Machine-learning estimates, not calculations

With estimated HSE, we obtain for a Na–S defect pair (Na_i–S_Si) in c-Si a binding energy Eb (S_Si^+ + Na_i^+ → (S_Si–Na_i)^2+, positive means attraction) of -0.14 eV. With ML-HSE, we obtain for a N–Al defect pair (N_i–Al_i) in wurtzite AlN (space group P6_3mc, #186) a binding energy Eb (Al_i^3+ + N_i^- → (Al_i–N_i)^2+, positive means attraction) of 3.86 eV. With ML-predicted HSE, we obtain for a S–Mg defect pair (SO–MgLa) in hexagonal La2O3 (space group P-3m1, #164) a binding energy Eb (Mg_La^- + S_O^2+ → (Mg_La–S_O)^+, positive means attraction) of 1.28 eV. With ML-estimated HSE, we obtain for a S–As defect pair (SC–AsSi) in 4H-SiC (space group P6_3mc, #186) a binding energy Eb (As_Si^+ + S_C^0 → (As_Si–S_C)^+, positive means attraction) of 1.05 eV. With ML-predicted HSE, we obtain for a P–La defect pair (PGa–LaGa) in wurtzite GaN (space group P6_3mc, #186) a binding energy Eb (La_Ga^0 + P_Ga^0 → (La_Ga–P_Ga)^0, positive means attraction) of 0.67 eV. With surrogate HSE, we obtain for a C–Li defect pair (C_i–Li_Al) in α-Al2O3 (space group R-3c, #167) a binding energy Eb (Li_Al^2- + C_i^+ → (Li_Al–C_i)^-, positive means attraction) of 1.64 eV. Calculations on a Te–Mg defect pair (TeO–MgHf) in monoclinic HfO2 (space group P2_1/c, #14) with surrogate HSE yield a binding energy Eb (EF at the CBM, positive means attraction) of 0.81 eV. With ML-estimated HSE, we obtain for a Nb–As defect pair (NbSr–AsSr) in tetragonal SrTiO3 a binding energy Eb (As_Sr^0 + Nb_Sr^2+ → (As_Sr–Nb_Sr)^2+, positive means attraction) of 0.41 eV.